Surrogate-model predictions

HfO2 in Pca21, complex of substitutional W on the Hf site and Zr occupying one Hf site at nearest-neighbour separation by surrogate HSE06 => complex binding energy for total charge -4 0.17 eV
4H-carborundum in P6<sub>3</sub>mc, no. 186, pair made of As replacing C and vanadium replacing Si by ML-predicted HSE06 hybrid DFT => association energy for (As<sub>C</sub>–vanadium<sub>Si</sub>) (q = 0) from As<sub>C</sub> (q = +1) + vanadium<sub>Si</sub> (q = -1) (energy cost of separating the pair) 1.19 eV
wurtzite AlN, nearest-neighbor pair of molybdenum substituting for aluminum and a B_Al substitution by ML-HSE06 => binding energy at E_F = the valence band's top -0.2 eV
Ge-I, Ga_Ge-O_i pair by ML-HSE06 => binding energy (positive if they attract) (between neutral defects) 0.12 eV
zincblende gallium arsenide in F-43m, cubic, complex of a substitutional Sn impurity at the Ga site and vanadium at an interstitial site by ML-predicted HSE06 => E$_{b}$ (Fermi energy at the conduction band edge, positive = bound) 0.23 eV
bixbyite In2O3 in Ia-3, nearest-neighbor pair of titanium substituting for indium and a Sc_In substitution by surrogate HSE06 => pair binding energy for a Fermi level at mid-gap 0.07 eV
α-Al2O3, Fe-on-Al substitution with an interstitial N atom as its nearest neighbour by estimated HSE06 => binding energy (positive if they attract) (between neutral defects) 0.78 eV
m-ZrO2, substitutional Hf on the Zr sublattice beside a Fe atom occupying a Zr site by ML-predicted HSE06 => E_B (neutral) 0.03 eV
zinc-blende ZnTe, C substituting for Te paired with a vacant Zn site by ML-predicted HSE06 => binding energy (positive if they attract) (C_Te(-2) + v_Zn(-2) → C_Te–v_Zn(-4)) -1.74 eV
orthorhombic Si2N2O, nearest-neighbor pair of the silicon vacancy and gallium replacing a nitrogen atom by ML-estimated HSE06 => energy released by the reaction Ga_N(0) + v_Si(-3) → Ga_N–v_Si(-3) 3.63 eV
HfZrO4 in Pc, complex of Ga at a Zr site and Ti in place of one Zr atom, an ordered alloy by ML-estimated HSE06 => pair binding energy (Ga_Zr(-1) + Ti_Zr(-2) → Ga_Zr–Ti_Zr(-3)) -0.15 eV
cuprite Cu2O, F_O-Mo_Cu complex by ML-estimated HSE06 => charge-neutral pair binding energy 1.4 eV
α-quartz GeO2 in P3121, Al_Ge-C_O complex by ML-predicted HSE06 => binding energy (positive if they attract) (between neutral defects) 1.87 eV
crystalline InGaZnO4, with Ga and Zn ordered in rows, 1NN complex of substitutional Zn on the Ga site with substitutional La on the Ga site by surrogate HSE06 => association energy for La_Ga(0) + Zn_Ga(0) → La_Ga–Zn_Ga(0) 0.31 eV
β-Ga2O3, Hf on Ga's site next to interstitial Cl by ML-HSE06 => binding energy for all-neutral constituents 1.45 eV
2H-MoS2, Y_Mo-Fe_i complex by surrogate HSE06 => neutral-state association energy 2.71 eV